{"formula": "ordered Si₀.₅Ge₁.₅PH₃O₃", "sg": "#2", "xc": "ML-r²SCAN+rVV10", "hydrostatic pressure coefficient of the energy gap [meV/GPa]": -169}